Surrogate-model predictions

{"compound": "RbBr(110) (Fm-3m) covered by BaTiF6(10-10) (R-3m)", "method": "ML-r2SCAN+rVV10", "interfacial work of separation [J/m2]": 0.4}
{"compound": "I41/amd HfSiO4(110) on Pmmm KAuO2(010)", "method": "ML-r2SCAN+rVV10", "interfacial work of separation [J/m2]": 0.3}